Estimated by a model fitted to DFT

Formula; Theory; Remark; Ideal work of separation [J m⁻²]
tetragonal tin dioxide (110) with an orthorhombic SrSn(111) overlayer; surrogate r2SCAN+rVV10; this method failed a lab check: work of separation; 1.74
rhombohedral molybdenum disulfide (0001) with a trigonal calcium magnesium nitride (0001) overlayer; surrogate r2SCAN+rVV10; -; 0.5
Pnma CaTiO3(010) on P63mc MgTe(11-20); surrogate r2SCAN+rVV10; -; 0.92
P63/mmc TaS2(0001) on R-3m Bi4Se3(0001); surrogate r2SCAN+rVV10; -; 0.45
hexagonal ruthenium(0001) with a tetragonal Nb₃Si(110) overlayer; surrogate r2SCAN+rVV10; -; 5.52
MoSi2-type OsAl₂(001) with a cubic TiRu(110) overlayer; surrogate r2SCAN+rVV10; this method failed a lab check: work of separation; 3.87
orthorhombic Y₃Ge₄(001) with a rhombohedral nickel(II) sulfide (11-20) overlayer; surrogate r2SCAN+rVV10; -; 1.96
I4/mmm Y2BiO2(001) on P-3m1 SnS2(0001); surrogate r2SCAN+rVV10; this method failed a lab check: work of separation; 2.83
orthorhombic Ti₆Ge₅(010) with a hexagonal lanthanum(0001) overlayer; surrogate r2SCAN+rVV10; -; 2.66
cubic FeNi₃(100) with a cubic LaNi₂(110) overlayer; surrogate r2SCAN+rVV10; -; 3.6
cubic Li₂AgSb(110) with an α-Al(110) overlayer; surrogate r2SCAN+rVV10; this method failed a lab check: work of separation; 1.22
Fm-3m NbN(100) on Immm K2PtS2(001); surrogate r2SCAN+rVV10; this method failed a lab check: work of separation; 0.33
tetragonal zirconium trialuminide (001) with a tetragonal yttrium tetraboride (110) overlayer; surrogate r2SCAN+rVV10; -; 2.97
I-43d Y2C3(110) on Pm-3m BaSnO3(110); surrogate r2SCAN+rVV10; this method failed a lab check: work of separation; 3.32
cubic calcium sulfide (100) with a hexagonal nickel antimonide (10-11) overlayer; surrogate r2SCAN+rVV10; this method failed a lab check: work of separation; 1.02
face-centered cubic silver(100) with a cubic LaMg(110) overlayer; surrogate r2SCAN+rVV10; -; 2.07
cubic Cu₃Au(110) with a CaF2-type nickel disilicide (110) overlayer; surrogate r2SCAN+rVV10; -; 2.88
platinum(111) coating on rhenium diboride (10−10) (rhenium diboride structure); surrogate r2SCAN+rVV10; this method has passed no lab check, and failed one on pairs that react; 4.61
orthorhombic zirconium digermanide (021) with a cubic iron(110) overlayer; surrogate r2SCAN+rVV10; -; 2.91
delafossite PtCoO₂(11-20) with an orthorhombic nickel germanide (001) overlayer; surrogate r2SCAN+rVV10; -; 2.57
vacancy-ordered double perovskite cesium zirconium chloride (111) with a cubic cadmium fluoride (111) overlayer; surrogate r2SCAN+rVV10; -; 0.37
indium(101) coating on indium oxide (11−20) (corundum structure); surrogate r2SCAN+rVV10; this method failed a lab check: a work of adhesion's change between two substrates; 1.04
trigonal CaZn₂P₂(0001) with a hexagonal magnesium diboride (10-10) overlayer; surrogate r2SCAN+rVV10; this method failed a lab check: work of separation; 1.97
orthorhombic scandium monogermanide (111) with a tetragonal tin(101) overlayer; surrogate r2SCAN+rVV10; -; 1.33